Machine-learning estimates, not calculations

| formula | symmetry | case | theory | remark | result |
|---|---|---|---|---|---|
| alpha-gallium mononitride | - | Ti–S defect pair (Ti_Ga–S_N) | ML-predicted HSE06 | - | complex binding energy ((S_N–Ti_Ga)⁺² formed from S_N⁺¹ + Ti_Ga⁺¹, positive if bound) -0.55 eV |
| carbon (C) | Fd3̄m | Fe–vacancy defect pair (Feᵢ–V_C) | ML-HSE06 | shallow levels aren't counted | (+1/0) donor level above the valence band 1.6 eV |
| m-zirconium(IV) oxide | - | W–Cl defect pair (W_Zr–Cl_O) | estimated HSE06 | - | complex binding energy ((Cl_O–W_Zr)⁺¹ formed from Cl_O⁺¹ + W_Zr⁰, positive if bound) 0.34 eV |
| boron monoarsenide (BAs) | F4̄3m | diffusion of B-site Zr via B vacancies, zinc-blende, singly negative | ML-estimated r2SCAN | - | migration barrier 3.57 eV |
| bixbyite diindium trioxide | Ia3̄ | Ge–As defect pair (Ge_In–As_In) | estimated HSE06 | - | complex binding energy (EF = Ev + Eg/2, positive if bound) -0.34 eV |
| beta-trisilicon tetranitride | P6₃/m | Ti–Ba defect pair (Ti_Si–Ba_Si) | surrogate HSE06 | - | complex binding energy (n-type limit, EF = Ec, positive if bound) -1.07 eV |
| α-quartz silicon(IV) oxide | P3₂21 | Li–Y defect pair (Liᵢ–Y_Si) | estimated HSE06 | shallow levels aren't counted | (+1/0) donor level below the conduction band 6.63 eV |
| zinc-blende SiGe | F4̄3m | H–Cr defect pair (Hᵢ–Crᵢ), an ordered alloy | surrogate HSE06 | shallow levels aren't counted | (+1/0) donor level above the valence band 0.51 eV |
| 4H-carborundum | - | Mn–H defect pair (Mnᵢ–Hᵢ) | surrogate HSE06 | - | complex binding energy ((Hᵢ–Mnᵢ)⁻¹ formed from Hᵢ⁻¹ + Mnᵢ⁰, positive if bound) 0.74 eV |
| ZnSe | F-43m | P migration by the interstitial mechanism, zinc-blende, charge +3 | ML-predicted HSE06 | - | migration barrier 1.54 eV |
| rutile TiO2 | P42/mnm | N on O's site next to Si on O's site | ML-HSE06 | shallow levels aren't counted | (-1/-2) double acceptor level above the valence band 3.25 eV |
| 2H-MoS2 | P63/mmc | Ga on Mo's site next to N on S's site | ML-predicted HSE06 | - | complex binding energy ((Ga_Mo–N_S)⁰ formed from Ga_Mo⁰ + N_S⁰, positive if bound) 0.35 eV |
| bixbyite yttrium sesquioxide | - | N–Te defect pair (Nᵢ–Te_O) | ML-estimated HSE06 | - | complex binding energy ((Te_O–Nᵢ)⁻¹ formed from Te_O⁰ + Nᵢ⁻¹, positive if bound) 0.56 eV |
| hafnium(IV) oxide (HfO₂) | P2₁/c | Pdᵢ diffusion, monoclinic, net charge 0 | surrogate r2SCAN | - | migration barrier 2.24 eV |
| CaF2 | Fm-3m | Al on Ca's site next to Al on Ca's site | ML-estimated HSE06 | - | complex binding energy ((Al_Ca–Al_Ca)⁰ formed from Al_Ca⁰ + Al_Ca⁰, positive if bound) 1.64 eV |
| elemental silicon (Si) | Fd3̄m | diffusion of Si-site H via Si vacancies, diamond-cubic, singly negative | ML-r2SCAN | - | migration barrier 1.74 eV |
| 2H-tungsten(IV) selenide | - | Cu–Be defect pair (Cuᵢ–Be_W) | ML-predicted HSE06 | - | complex binding energy ((Be_W–Cuᵢ)⁰ formed from Be_W⁻¹ + Cuᵢ⁺¹, positive if bound) 0.91 eV |
| zircon-type ZrSiO₄ | - | Ni–Sr defect pair (Niᵢ–Sr_Si) | surrogate HSE06 | - | complex binding energy ((Sr_Si–Niᵢ)⁻² formed from Sr_Si⁻² + Niᵢ⁰, positive if bound) 0.53 eV |
| rhombohedral lanthanum aluminium oxide | R3̄c | aluminum divacancy (V_Al–V_Al) | ML-estimated HSE06 | - | complex binding energy (neutral pair from neutral constituents, positive if bound) 1.1 eV |
| AlN | P63mc | Mn migration by the interstitial mechanism, wurtzite, charge +2 | ML-r2SCAN | - | migration barrier 1.97 eV |
| LiTaO3 | R3c | Sn migration by the interstitial mechanism, rhombohedral, charge 0 | ML-predicted HSE06 | - | migration barrier 0.87 eV |
| zinc-blende indium monophosphide | F4̄3m | Cl–S defect pair (Clᵢ–S_P) | ML-estimated HSE06 | shallow levels aren't counted | (+2/0) transition level above the valence band 0.46 eV |
| hafnium zirconate (HfZrO₄) | Pc | Ta–C defect pair (Ta_Zr–C_O), an ordered alloy | ML-HSE06 | - | complex binding energy (neutral pair from neutral constituents, positive if bound) 2.43 eV |
| β-gallium sesquioxide | C2/m | Mg–La defect pair (Mg_Ga–La_Ga) | estimated HSE06 | shallow levels aren't counted | (0/-1) acceptor level above the valence band 1.09 eV |